Surrogate-model predictions

Formula; Functional; Remark; W_sep [J m⁻²]
IrO2 (100) on YScO3 (001); estimated r²SCAN+rVV10; this method failed a lab check: work of separation; 3.6
F-43m CdTe(100) on Fm-3m KBr(100); estimated r²SCAN+rVV10; -; 0.3
Tl (10-11) on CrB4 (001); estimated r²SCAN+rVV10; -; 1.6
Pm-3m HfRu(110) on Pnma CaTiO3(010); estimated r²SCAN+rVV10; this method failed a lab check: work of separation; 2.4
Pmmn TaNi3(010) on P63mc BeO(11-20); estimated r²SCAN+rVV10; this method failed a lab check: work of separation; 2.2
Pm-3m YbPd(110) on Fm-3m CdO(100); estimated r²SCAN+rVV10; this method failed a lab check: work of separation; 2
NbTe2 (20-1) on HfH2 (101); estimated r²SCAN+rVV10; -; 0.9
YP (100) on LaRhO3 (001); estimated r²SCAN+rVV10; this method failed a lab check: work of separation; 1.6
PdTe (10-10) on Nb (110); estimated r²SCAN+rVV10; -; 3
AcH2 (111) on PdCoO2 (0001); estimated r²SCAN+rVV10; -; 4.8
Tl (0001) on RuP2 (010); estimated r²SCAN+rVV10; this method failed a lab check: work of separation; 1.2
Na (100) on Ba2MgWO6 (100); estimated r²SCAN+rVV10; this method failed a lab check: work of separation; 1.4
SiSe2 (010) on AuI (001); estimated r²SCAN+rVV10; -; 0.2
I4/mmm Ba4Sb2O(001) on Fm-3m BaF2(111); estimated r²SCAN+rVV10; -; 0.3
PtGe (001) on Al2Ge2O7 (11-1); estimated r²SCAN+rVV10; this method failed a lab check: work of separation; 0.7
Pm-3m BaSnO3(100) on P4/nmm NdSF(001); estimated r²SCAN+rVV10; -; 1.1